# Estimates from a network trained on simulations for possibly hypothetical materials

Crystal, Space group, Theory, Remark, Maximum zone-center phonon frequency (no LO-TO splitting) [cm-1]
Mg6AgIn2, C2/m, ML-r2SCAN, without LO-TO splitting, 262
Ti8Ga8Ac8Sr7CaO48, "F-43m, No. 216", ML-PBE0, without LO-TO splitting, 807
bismuth zinc iridium oxide BiZnIrO5, "C2/c, No. 15", ML-r2SCAN, without LO-TO splitting, 719
AlCsAs2O7, "P-1, No. 2", ML-r2SCAN, without LO-TO splitting, 981
C16H9N3O2, Fdd2, ML-HSE06, without LO-TO splitting, 3217
yttrium copper telluride Y3Cu3Te4, "I-43d, No. 220", ML-r2SCAN, without LO-TO splitting, 183
YMg3Sc3Ge3O16, Cc, ML-r2SCAN, without LO-TO splitting, 835
SiGd2TeO8, "Pmmm, No. 47", ML-r2SCAN+U, without LO-TO splitting, 907
GeSb4SiO7(HO3)2, P1, ML-HSE06, without LO-TO splitting, 3697
Zr8TiSi4Sn3O32, "F-43m, No. 216", ML-r2SCAN, without LO-TO splitting, 905
barium gallium oxide Ba2Ga10O17, "P2/c, No. 13", ML-r2SCAN, without LO-TO splitting, 838
K3BSe3, "P21/c, No. 14", ML-r2SCAN+rVV10, without LO-TO splitting, 700